Estimates, from a fitted model

For each compound: ML-estimated bandgap [eV]; ML-estimated thermal conductivity [W/(m K)]; ML-estimated Young's modulus [GPa]
Zn<sub>0.714</sub>Ga<sub>0.195</sub>S<sub>0.85</sub>O<sub>0.15</sub>: 3.2 3.58 87
LaSbSe<sub>2</sub>O<sub>0.7</sub>S<sub>0.3</sub>: 0.9 1.03 61
V<sub>2</sub>Zn<sub>2</sub>SrO<sub>8</sub>: 3.1 1.68 75
Sn<sub>2</sub>SbS<sub>1.7</sub>Se<sub>0.3</sub>I<sub>3</sub>: 1.6 0.486 24.7
CaNa<sub>2</sub>Se<sub>2</sub>: 3.5 3.28 52
RbScZnSe<sub>3</sub>: 2.0 1.25 47.7
SnCu<sub>2</sub>MgTe<sub>4</sub>: 0.9 2.44 47.7
AlAg<sub>5</sub>Se<sub>4</sub> (P2<sub>1</sub>/m): 1.3 0.273 37.6